# A fitted model's guesses for real and hypothetical materials

Calculations on lead titanium selenide (PbTiSe3) (space group #62) with ML-r2SCAN+rVV10 shifted to the HSE06 gap yield a photon energy at which the direct absorption coefficient reaches 10 μm⁻¹ of 1.4 eV.
Calculations on Li2BaSnSe4 (space group I-42m) with ML-r2SCAN+rVV10 shifted to the HSE06 gap yield a photon energy at which the direct absorption coefficient reaches 10 μm⁻¹ of 3.6 eV.
With ML-r2SCAN shifted to the HSE06 gap, we obtain for barium calcium zinc selenide (BaCa2ZnSe4) (space group #63) a photon energy at which the direct absorption coefficient reaches 10 μm⁻¹ of 3.9 eV.
Calculations on K3Y3TeSe8 (space group R-3m) with ML-r2SCAN shifted to the HSE06 gap yield a photon energy at which the direct absorption coefficient reaches 10 μm⁻¹ of 2.7 eV.
With ML-r2SCAN+rVV10 shifted to the HSE06 gap, we obtain for cesium copper scandium bromide (CsCuScBr6) (space group #1) a photon energy at which the direct absorption coefficient reaches 10 μm⁻¹ of 2.2 eV.
With ML-r2SCAN shifted to the HSE06 gap, we obtain for Li3CeU2N6 (space group C2/m) a photon energy at which the direct absorption coefficient reaches 10 μm⁻¹ of 2.7 eV.
Calculations on lanthanum ytterbium chromium oxide (La2YbCrO6) (space group #2) with ML-r2SCAN+U shifted to the HSE06 gap yield a photon energy at which the direct absorption coefficient reaches 10 μm⁻¹ of 4.7 eV.
Calculations on francium iron bromide (Fr3Fe2Br9) (space group #194) with ML-r2SCAN+U+rVV10 shifted to the HSE06 gap yield a photon energy at which the direct absorption coefficient reaches 10 μm⁻¹ of 2.8 eV.
Calculations on sodium lithium tin bromide (NaLiSn2Br6) (space group #146) with ML-r2SCAN+rVV10 shifted to the HSE06 gap yield a photon energy at which the direct absorption coefficient reaches 10 μm⁻¹ of 3.8 eV.
Calculations on C10Ag6N2O4S (space group P-1) with ML-r2SCAN+rVV10 shifted to the HSE06 gap yield a photon energy at which the direct absorption coefficient reaches 10 μm⁻¹ of 3.0 eV.
Calculations on potassium lithium plutonium oxide (K3Li2PuO6) (space group #12) with ML-r2SCAN shifted to the HSE06 gap yield a photon energy at which the direct absorption coefficient reaches 10 μm⁻¹ of 3.7 eV.
Calculations on Rb2LiGdF6 (space group Fm-3m) with ML-r2SCAN shifted to the HSE06 gap yield a photon energy at which the direct absorption coefficient reaches 10 μm⁻¹ of 10.0 eV.
Calculations on barium cobalt hydride (Ba3Co2H12) (space group #164) with ML-r2SCAN shifted to the HSE06 gap with spin–orbit coupling yield a photon energy at which the direct absorption coefficient reaches 10 μm⁻¹ of 5.1 eV.
Calculations on O4 Po1 Rb4 (space group #164) with ML-r2SCAN+rVV10 shifted to the HSE06 gap yield a photon energy at which the direct absorption coefficient reaches 10 μm⁻¹ of 3.7 eV.
With ML-r2SCAN+rVV10 shifted to the HSE06 gap, we obtain for Br2 O1 Ru1 (space group #71) a photon energy at which the direct absorption coefficient reaches 10 μm⁻¹ of 1.7 eV.
Calculations on Cs14 F45 Fr1 K9 Sc7 (space group #4) with ML-r2SCAN shifted to the HSE06 gap yield a photon energy at which the direct absorption coefficient reaches 10 μm⁻¹ of 9.2 eV.
Calculations on Br2 F1 Ga1 (space group #52) with ML-r2SCAN+rVV10 shifted to the HSE06 gap yield a photon energy at which the direct absorption coefficient reaches 10 μm⁻¹ of 5.2 eV.
With ML-r2SCAN shifted to the HSE06 gap, we obtain for rubidium silver aluminum fluoride (Rb2AgAl3F12) (space group #166) a photon energy at which the direct absorption coefficient reaches 10 μm⁻¹ of 9.5 eV.
Calculations on B2 La1 O6 Sc1 (space group #1) with ML-r2SCAN shifted to the HSE06 gap yield a photon energy at which the direct absorption coefficient reaches 10 μm⁻¹ of 7.0 eV.
With ML-r2SCAN+rVV10 shifted to the HSE06 gap, we obtain for C20H10Cl2N2 (space group #83) a photon energy at which the direct absorption coefficient reaches 10 μm⁻¹ of 2.5 eV.
Calculations on Ba1 Cd1 O8 Se2 (space group #148) with ML-r2SCAN shifted to the HSE06 gap yield a photon energy at which the direct absorption coefficient reaches 10 μm⁻¹ of 6.3 eV.
Calculations on Rb3YBi2S6 (space group C2/m) with ML-r2SCAN+rVV10 shifted to the HSE06 gap yield a photon energy at which the direct absorption coefficient reaches 10 μm⁻¹ of 3.4 eV.
With ML-r2SCAN+U+rVV10 shifted to the HSE06 gap, we obtain for Cd3 Cl8 F8 Fe2 Mn3 (space group #9) a photon energy at which the direct absorption coefficient reaches 10 μm⁻¹ of 5.4 eV.
Calculations on InPO4 (indium orthophosphate) (space group #13) with ML-r2SCAN shifted to the HSE06 gap yield a photon energy at which the direct absorption coefficient reaches 10 μm⁻¹ of 6.4 eV.
Calculations on Ca4MnSiSe2S5 (space group Imm2) with ML-r2SCAN shifted to the HSE06 gap yield a photon energy at which the direct absorption coefficient reaches 10 μm⁻¹ of 4.0 eV.
Calculations on zinc nickel molybdenum oxide (Zn2NiMoO6) (space group #14) with ML-r2SCAN+U shifted to the HSE06 gap yield a photon energy at which the direct absorption coefficient reaches 10 μm⁻¹ of 3.0 eV.
With ML-r2SCAN shifted to the HSE06 gap, we obtain for C1 K1 O2 P3 (space group #14) a photon energy at which the direct absorption coefficient reaches 10 μm⁻¹ of 3.7 eV.
Calculations on CuTiH6 (space group P-1) with ML-r2SCAN shifted to the HSE06 gap yield a photon energy at which the direct absorption coefficient reaches 10 μm⁻¹ of 2.3 eV.
Calculations on scandium iron chloride (ScFeCl6) (space group #5) with ML-r2SCAN+U+rVV10 shifted to the HSE06 gap yield a photon energy at which the direct absorption coefficient reaches 10 μm⁻¹ of 3.4 eV.
Calculations on cesium lanthanum sulfide (CsLaS2) (space group #166) with ML-r2SCAN+rVV10 shifted to the HSE06 gap yield a photon energy at which the direct absorption coefficient reaches 10 μm⁻¹ of 3.8 eV.
With ML-r2SCAN+rVV10 shifted to the HSE06 gap, we obtain for F1 Fe13 H15 N2 O2 (space group #15) a photon energy at which the direct absorption coefficient reaches 10 μm⁻¹ of 2.7 eV.
Calculations on F10 H2 Ir1 Ru1 (space group #63) with ML-r2SCAN+rVV10 shifted to the HSE06 gap yield a photon energy at which the direct absorption coefficient reaches 10 μm⁻¹ of 2.9 eV.